Approximate values from a learned model for real and hypothetical materials:

According to ML-r²SCAN, the (111) surface of cubic Yb<sub>3</sub>LaF<sub>8</sub> (Pm-3m, no. 221) has a surface formation energy of 0.55 J m⁻².
At the ML-r²SCAN level, the (211) surface of cubic ZrFe<sub>12</sub>PdPt<sub>2</sub> (Fm-3m, no. 225) shows a surface formation energy of 2.23 J m⁻².